## dizirconium silicide on an In2AsP(001) substrate
ML-r2SCAN results
interface energy: -0.2 J/m²

## Ag3Sb on a boron arsenide (001) substrate
ML-r2SCAN results
interface energy: 0.6 J/m²